Surrogate-model predictions (not first-principles results)

[ML-DFT (r2SCAN)] barium palladium antimonide BaPd5Sb2 (No. 71): volume per atom = 21.2 A^3/atom
[ML-DFT (r2SCAN)] Zr-Al compound ZrAl12 (No. 176): volume per atom = 16.6 A^3/atom
[ML-DFT (r2SCAN)] lutetium vanadium oxide Lu3VO7 (No. 20): volume per atom = 12.0 A^3/atom
[ML-r2SCAN+U] europium manganese oxide EuMnO3 (No. 221): volume per atom = 11.4 A^3/atom
[ML-r2SCAN+rVV10] La2Te5O13 (No. 2): volume per atom = 16.1 A^3/atom
[ML-r2SCAN+U] Li2BaVO(AsO4)2 (No. 62): volume per atom = 12.9 A^3/atom
[ML-DFT (r2SCAN)] BCoGeO (No. 129): volume per atom = 11.4 A^3/atom
[ML-DFT (r2SCAN)] Mg2IrGa3 (C2/c): volume per atom = 16.8 A^3/atom